{"compound": "Ba3YMg4", "space_group": "P4/mmm", "method": "ML-r2SCAN", "universal anisotropy index": 1.81}
{"compound": "Sc4Pt5Ni", "space_group": "P4/mmm", "method": "ML-r2SCAN", "universal anisotropy index": 0.56}
{"compound": "Ru16 Sc7 Si9 Ta1", "space_group": "P1", "method": "ML-r2SCAN", "universal anisotropy index": 0.080}
{"compound": "BaTiNb2O8", "space_group": "C2/m", "method": "ML-r2SCAN", "universal anisotropy index": 2.31}
{"compound": "Mo3 Ni1 O9", "space_group": "Cc", "method": "ML-r2SCAN+U", "universal anisotropy index": 0.87}
{"compound": "Mg2In2O5", "space_group": "P63/mmc", "method": "ML-r2SCAN", "universal anisotropy index": 0.50}
{"compound": "Ca12 N1 P2 Y6", "space_group": "Pmm2", "method": "ML-r2SCAN", "universal anisotropy index": 0.98}
{"compound": "Fe14 In15 Pd4 Sr8", "space_group": "P1", "method": "ML-r2SCAN", "universal anisotropy index": 0.45}
{"compound": "Ge1 Mg2 Sn1 Sr1", "space_group": "I4mm", "method": "ML-r2SCAN", "universal anisotropy index": 0.186}
{"compound": "Au1 Cu6 In1", "space_group": "Pmm2", "method": "ML-r2SCAN", "universal anisotropy index": 0.50}
{"compound": "Ba3 O6 Ru1", "space_group": "P1", "method": "ML-r2SCAN", "universal anisotropy index": 0.85}
{"compound": "Pu1 Tl1 Zn1", "space_group": "P6_3/mmc", "method": "ML-r2SCAN", "universal anisotropy index": 0.43}
{"compound": "Sc4AsSe3", "space_group": "I4/mmm", "method": "ML-r2SCAN", "universal anisotropy index": 1.04}
{"compound": "Ca2 Rh1 Zn3", "space_group": "P6_3/mmc", "method": "ML-r2SCAN", "universal anisotropy index": 0.282}
{"compound": "Mo2 Ti3", "space_group": "R-3m", "method": "ML-r2SCAN", "universal anisotropy index": 0.48}
{"compound": "S4 Sr6 Te1", "space_group": "Cmcm", "method": "ML-r2SCAN+rVV10", "universal anisotropy index": 0.39}